Estimated by a model fitted to DFT

| crystal | functional | remark | result |
|---|---|---|---|
| orthorhombic IrSi(101)/monoclinic Y2SiO5(11-1) | ML-r2SCAN+rVV10 | this method failed a lab check: work of separation | work of separation per unit area 1.3 J/m2 |
| rhombohedral Ni3S2(01-12)/hexagonal Ti(10-11) | ML-r2SCAN+rVV10 | - | work of separation per unit area 4.3 J/m2 |
| tetragonal WSi2(001)/B2 TbMg(110) | ML-r2SCAN+rVV10 | - | work of separation per unit area 3.1 J/m2 |
| Cmcm ScGe(111) on Fm-3m Ir2P(110) | ML-r2SCAN+rVV10 | - | work of separation per unit area 3 J/m2 |
| hexagonal Tm(10-10)/cubic BaTe(100) | ML-r2SCAN+rVV10 | this method failed a lab check: work of separation | work of separation per unit area 0.9 J/m2 |
| cubic ScNiBi(110)/rhombohedral CdCN2(01-12) | ML-r2SCAN+rVV10 | - | work of separation per unit area 1.3 J/m2 |
| rhombohedral Al2O3(01-12)/rhombohedral NiTiO3(10-11) | ML-r2SCAN+rVV10 | - | work of separation per unit area 1.6 J/m2 |
| Pm-3m TiIr3(100) on Cmcm YGe(111) | ML-r2SCAN+rVV10 | - | work of separation per unit area 3.8 J/m2 |
| P63/mmc PdTe(0001) on C2221 Y3TaO7(110) | ML-r2SCAN+rVV10 | this method failed a lab check: work of separation | work of separation per unit area 0.9 J/m2 |
| P4/mmm CoPt(001) on I4/mmm Sr2ZnN2(001) | ML-r2SCAN+rVV10 | this method failed a lab check: work of separation | work of separation per unit area 1.1 J/m2 |
| loellingite FeAs2(101)/tetragonal PbTiO3(210) | ML-r2SCAN+rVV10 | - | work of separation per unit area 1.2 J/m2 |
| interface between Na(110) and C49-structured TiSi2(010) | ML-r2SCAN+rVV10 | this method has passed no lab check, and failed one on pairs that react | interface separation energy 1.2 J/m2 |
| B2 HoRh(111)/tetragonal Nb4N5(100) | ML-r2SCAN+rVV10 | - | work of separation per unit area 3.1 J/m2 |
| Pm-3m TbMg(100) on Fm-3m HoS(100) | ML-r2SCAN+rVV10 | - | work of separation per unit area 1.9 J/m2 |
| hexagonal Tb(10-10)/hexagonal YGa2(10-11) | ML-r2SCAN+rVV10 | - | work of separation per unit area 2.4 J/m2 |
| cubic NaCl(110)/rhombohedral ZnSnF6(01-12) | ML-r2SCAN+rVV10 | - | work of separation per unit area 0.6 J/m2 |
| interface between W(110) and MoB2(10−14) | ML-r2SCAN+rVV10 | this method has passed no lab check, and failed one on pairs that react | interface separation energy 4.5 J/m2 |
| tetragonal VNi3(112)/orthorhombic RuGa2(010) | ML-r2SCAN+rVV10 | this method failed a lab check: work of separation | work of separation per unit area 3.9 J/m2 |
| cubic InP(100)/cubic ZnGa2O4(100) | ML-r2SCAN+rVV10 | - | work of separation per unit area 2.3 J/m2 |
| tetragonal W5Si3(100)/rock-salt TbN(100) | ML-r2SCAN+rVV10 | this method failed a lab check: work of separation | work of separation per unit area 2.5 J/m2 |
| fluorite-type DyH2(111)/trigonal CaMg2N2(0001) | ML-r2SCAN+rVV10 | this method failed a lab check: work of separation | work of separation per unit area 1.3 J/m2 |
| hexagonal YCu5(0001)/hexagonal YB2(10-10) | ML-r2SCAN+rVV10 | - | work of separation per unit area 4 J/m2 |
| face-centered cubic Ag(111)/CsCl-type HoHg(110) | ML-r2SCAN+rVV10 | - | work of separation per unit area 2.1 J/m2 |
| pyrite-type PdSb2(100)/half-Heusler YPtSb(100) | ML-r2SCAN+rVV10 | this method failed a lab check: work of separation | work of separation per unit area 1.7 J/m2 |
| Hf(0001) on Ta2C(0001) (anti-CdI2 structure) | ML-r2SCAN+rVV10 | this method has passed no lab check, and failed one on pairs that react | interface separation energy 4.8 J/m2 |
| Cmm2 V2MoO8(010) on P-3m1 BaMg2Sb2(0001) | ML-r2SCAN+rVV10 | - | work of separation per unit area 1.7 J/m2 |
| Pnma LaYO3(100) on R-3m KDyS2(10-14) | ML-r2SCAN+rVV10 | - | work of separation per unit area 1 J/m2 |
| tetragonal CoSn2(110)/tetragonal Hf3Te2(001) | ML-r2SCAN+rVV10 | - | work of separation per unit area 0.4 J/m2 |
| C2/m Ni3Sn4(001) on R-3m Sb2Te2Se(0001) | ML-r2SCAN+rVV10 | this method failed a lab check: work of separation | work of separation per unit area 0.6 J/m2 |
| P-62m Pd2Si(11-21) on I-42d CdSnAs2(110) | ML-r2SCAN+rVV10 | this method failed a lab check: work of separation | work of separation per unit area 1.4 J/m2 |
| orthorhombic HfSi2(001)/cubic C(110) | ML-r2SCAN+rVV10 | this method failed a lab check: work of separation | work of separation per unit area 4.2 J/m2 |
| rhombohedral RbSmS2(0001)/cubic GaSb(111)B | ML-r2SCAN+rVV10 | - | work of separation per unit area 0.6 J/m2 |